Machine-learning estimates, not calculations

1. Pm-3m PrCd(100) with an Im-3m Ra(100) overlayer: ML-r2SCAN+rVV10 work of separation 1.15 J/m²
2. P4/nmm TaMoN(001) on Pm-3m TbHg(110): ML-r2SCAN+rVV10 work of separation 2.08 J/m²
3. Pb(001) on Zr-ended CaZrO3(010) (orthorhombic perovskite structure): ML-r2SCAN+rVV10 (remark: this method failed a lab check: a work of adhesion's change between two substrates) work of separation 0.54 J/m²
4. P-421m AgYTe2(101) on Pnma ThS2(001): ML-r2SCAN+rVV10 work of separation 1.12 J/m²